Estimates, from a fitted model

Columns: ML-estimated E_g [eV]; ML-estimated Debye temperature Θ_D [K]
Sn2Ba0.5W0.5O5, 2.8 274
AlAg1.6625Tl0.0875Sb5.75Se11, 1.0 170
Ca1 Ge2 Nd2 S8, 2.7 294
O7 S2 Sm2, 6.0 386
Cd1 Cs1 O3 Yb1, 3.6 267
Zn0.2Cd0.8Sb2O6, 3.2 432
Hf0.9V0.1O2, 3.4 457
Ag1 Br6 Cu2 Tl1, 1.5 126
Ba1 Cl6 Li1 Tl3, 4.1 147
Bi2 Rb2 Se5 Zn1, 1.3 159
CsPbBr0.99Cl2.01, 2.7 138
LiMgP5SiZn4, 2.0 398
orthorhombic Ba5 Cl2 O4 [Ibam], 4.6 224
Eu1 Ge1 Mg1 Se4, 2.1 215
Na0.9Ag0.1GaS2, 3.1 263
B2 Ba1 O6 Sn1, 4.7 410
PtBr2 (platinum(II) bromide), 1.9 123
C1 Cd1 F1 Rb1 S3, 3.8 203
Gd0.1In1.9BP3O12, 5.4 453
Ba2As0.7Bi0.3SbSe5, 1.2 187
Fe8 O23, 1.4 294
Hg3Au2(OI4)2, 1.5 96.5
As2 Br3 K1 Se8 Sn6, 1.6 159
O8 Rb1 Se3 Y1, 4.5 251